Estimates, from a fitted model

# ML-estimated Young's modulus [GPa]
Nb2.07Cr0.93 = 151
Fe2Yb = 109
AlMn2O14P5 = 82
GeAu5 = 57
Na0.99Zr0.4Ti0.6O2 (R-3m) = 183
Pr2O6Ge3 = 97
Ti0.2Y0.8C = 207
TaAu2 = 188
Pt3.87Rh0.13 = 166
Ti0.09W0.91C = 590
Hf3C = 185
TiSe12 (I4/mmm) = 26.4
Er2Yb2Tb2Si6O21 = 186
Nb0.75Mo0.25C0.964 = 470